Predictions of a model fitted to DFT for real and hypothetical materials (not calculations)

ML-HSE06 hybrid DFT predicts that Zn2GeSiBr4 (I-4) has a clamped-ion dielectric permittivity ε(∞) of 4.87.

ML-HSE06 hybrid DFT gives MnCoLiO4 (Imma) a clamped-ion dielectric permittivity ε(∞) of 5.36.

ML-r2SCAN meta-GGA predicts that Sn2ZnHgLi4S8 (P1) has an electronic contribution to the dielectric constant from r2SCAN of 4.92.

ML-r2SCAN meta-GGA predicts that GeVCeO6 (P2_1) has an electronic contribution to the dielectric constant from r2SCAN of 5.63.

ML-r2SCAN meta-GGA gives Ga2CaSi3O10 (P2/c) an electronic contribution to the dielectric constant from r2SCAN of 2.91.

ML-HSE06 hybrid DFT gives Cd3In2S6 (R3) a clamped-ion dielectric permittivity ε(∞) of 5.13.

ML-r2SCAN meta-GGA predicts that In2CaBa2O6 (I4/mmm) has a clamped-ion dielectric permittivity ε(∞) of 4.10.

ML-PBEsol+U predicts that Cu3Si2Ni16O29 (P1) has a clamped-ion dielectric permittivity ε(∞) of 9.6.